| Crystal | Symmetry | System | Functional | Remark | ΔHf (EF = E_VBM + Eg/2) [eV] |
|---|---|---|---|---|---|
| In2WO7 | I4/m | W vacancy, in the growth that favours it most | ML-r²SCAN with HSE06 band edges | further charges may be stable | 6.99 |
| Ga4CdAs4S | R3m | O-for-As substitution, under the most favorable growth conditions for the defect | ML-r²SCAN with HSE06 band edges | further charges may be stable | 1.92 |
| rubidium yttrium protactinium sulfide (Rb2Y2PaS6) | C2/m | Ca-for-Rb substitution, under the most favorable growth conditions for the defect | ML-r²SCAN with HSE06 band edges | further charges may be stable | 0.52 |
| BaAsSe3 | P21/c | Bi on Se's site, in the growth that favours it most | ML-r²SCAN+rVV10 with HSE06 band edges | further charges may be stable | 2.14 |